The ML-estimated Young's modulus of Mn₀.₃₃Co₀.₆₇NiGe is roughly 164 gigapascals.

The ML-estimated Young's modulus of Mo4Ce2Al3Ru3 is roughly 159 gigapascals.